# Approximate values from a learned model for possibly hypothetical materials

## FeGe2LaO7 in C2
ML-r2SCAN meta-GGA results
static dielectric constant: 14.8

## Sc2Ge2O7 in Fd-3m
ML-r²SCAN0 results
static dielectric constant: 20.7